Estimates, from a fitted model

Table. ML-estimated hardness [HV].
Dy5Yb5Cu12Fe4Ge6 546
Na₀.₈₅Tl₀.₁₅F 102
P5Pb2O12 391
AuAl 333
Zr₀.₂₇Ni₂Sn₂.₇₃ 559
LiTiIO₅ 383
cubic Rb₃RhCl₆ (Fm3̄m, cubic) 90
Nd3Ga5Se12 335
Ti₀.₂Ta₀.₈C 2774
Ni11Ge8 621
Ru6Al5Ge 632
Rh₂B 760
EuYCuS₃ 239
tetragonal Ru₂Al (I4/mcm, tetragonal) 610
Pm-3n Ti3S 709
LiFe₂Ge 496
ScRh3B0.86C0.14 981
Na₃Cu₇HgS₆ 121
cubic Eu₀.₉₉Ba₀.₀₁O (Fm3̄m, cubic) 525
MnAs₄ 540
CrNiPt 296
Hf₂Bi₂PbS₂ 209
ErTaB₄ 2059
Ti₀.₈₄Zr₀.₁₆B₂ 2611